ML estimates for materials that may not exist.

Q: What does ML-r2SCAN+rVV10 with HSE06 band edges give for ML MoSSe (S side down) in contact with graphite (remark: this method failed a lab check)?
A: The electron barrier is 0.2 eV.

Q: What does ML-r2SCAN+rVV10 give for amorphous 69.3TiO2–30.7Sc2O3 (mol%) (remark: a learned potential made the glass)?
A: The Young's modulus is 131 GPa.

Q: What does an ML model of the study of adsorption in HSE06+D4 (starting from r2SCAN+rVV10's structures) give for SiTe2(100) [#217]?
A: The adsorption energy of CO by HSE06+D4 is -0.3 eV.

Task: estimate the ML-r2SCAN result for Y4RuZn(102) [#15].
Answer: adsorption energy of OH by r2SCAN -2.8 eV

Q: What does ML-r2SCAN, quasi-harmonic to first order give for Ta8C7 [#87]?
A: The mean linear thermal expansion at 300 K by r2SCAN is 5 10⁻⁶/K.

Q: What does ML-HSE06 with spin–orbit coupling give for In0.5Al0.125Ga0.375As/CdS0.0625Se0.9375 on GaAs(001) (remark: this method failed a lab check)?
A: The electron barrier from the first layer into the second is -0.4 eV.

Q: What does ML-r2SCAN give for FeCoInGe [#216]?
A: The formation energy is 0.2 eV/atom.

Q: What does ML-r2SCAN and HSE06 give for Ba2Ni(BO3)2 [C2/m]?
A: The electronic permittivity is 3.3.

Q: What does ML-PBEsol give for MgNiBi [#216]?
A: The estimated band gap is 0.0 eV.

Task: estimate the ML-r2SCAN+D3 result for amorphous Ge25Si15Se60 (remark: a learned potential made the glass).
Answer: formation energy -0.3 eV/atom

Task: estimate the ML-r2SCAN+U+rVV10 result for Cs2MnCdCl6 [#164].
Answer: hole mass 4 m_e

Task: estimate the ML-r2SCAN result for the a-HfSiO4–TcLa interface (remark: a learned potential made the glass; this method failed a lab check).
Answer: effective work function 3.7 eV

Q: What does ML-PBEsol give for La6Zn3Fe3Mo3N7 [#123]?
A: The bulk modulus is 141 GPa.

Task: estimate the ML-r2SCAN result for zirconium in ruthenium at 850 K.
Answer: free energy of segregation to grain boundaries -0.6 eV

Task: estimate the ML-r2SCAN result for Hf7Mg10Cd2Ag14O33 [#10].
Answer: bulk modulus 131 GPa

Q: What does ML-r2SCAN give for Sc3MoC3 [#182]?
A: The bulk modulus is 153 GPa.